Properties predicted by machine learning for real and hypothetical materials (not first-principles results).

[ML-DFT (r2SCAN)] Nb6AsMn (I4/mmm): shear modulus of elasticity = 58 GPa